| Formula | Method | Remark | Electron barrier [eV] |
|---|---|---|---|
| film of cubic VH2 (111) on rhombohedral Bi4Te3 (10-11) | ML-r²SCAN+rVV10 with HSE06 band edges | this method failed a lab check | 0.01 |
| film of hexagonal Y5Ge3 (0001) on rhombohedral Ba3As2O8 (0001) | ML-r²SCAN+rVV10 with HSE06 band edges | this method failed a lab check | 0.64 |
| film of hexagonal Zr (0001) on tetragonal ZnGa2S4 (100) | ML-r²SCAN+rVV10 with HSE06 band edges | this method failed a lab check | 1.41 |
| film of monoclinic HfTe3 (001) on cubic Li2Se (111) | ML-r²SCAN+rVV10 with HSE06 band edges | this method failed a lab check | 3.47 |
| film of hexagonal LaZn5 (0001) on tetragonal BaWO4 (001) | ML-r²SCAN+rVV10 with HSE06 band edges | this method failed a lab check | 1.18 |
| film of cubic Al (100) on orthorhombic YBO3 (100) | ML-r²SCAN+rVV10 with HSE06 band edges | this method failed a lab check | 2.48 |
| film of cubic TmIn3 (111) on rhombohedral RbYS2 (10-14) | ML-r²SCAN+rVV10 with HSE06 band edges | this method failed a lab check; 4f levels left out | 0.62 |
| C2/m CuAl(001) on Pnma GeS(100) | ML-r²SCAN+rVV10 with HSE06 band edges | this method failed a lab check | 0.74 |
| film of hexagonal TaS2 (0001) on cubic GaSb (111)A | ML-r²SCAN+rVV10 with HSE06 band edges | this method failed a lab check | 0.57 |
| film of tetragonal TiH2 (101) on cubic ScPdSb (100) | ML-r²SCAN+rVV10 with HSE06 band edges | this method failed a lab check | 0.42 |
| film of orthorhombic Cu3Sn (100) on cubic MgO (100) | ML-r²SCAN+rVV10 with HSE06 band edges | this method failed a lab check | 3.89 |
| film of cubic K (100) on orthorhombic BaTiO3 (010) | ML-r²SCAN+rVV10 with HSE06 band edges | this method failed a lab check | 0.18 |
| film of orthorhombic BaPd (010) on monoclinic Bi2Se3O10 (110), lattice match 2 | ML-r²SCAN+rVV10 with HSE06 band edges | this method failed a lab check | 0.74 |
| film of trigonal PtSe2 (0001) on cubic NaCl (100) | ML-r²SCAN+rVV10 with HSE06 band edges | this method failed a lab check | 3.88 |
| film of hexagonal Pr (0001) on tetragonal ZnSnSb2 (100) | ML-r²SCAN+rVV10 with HSE06 band edges | this method failed a lab check; 4f levels left out | 0.22 |
| I4/mmm ZrAl3(001) on P21/c Ag2SiS3(001) | ML-r²SCAN+rVV10 with HSE06 band edges | this method failed a lab check | 0.82 |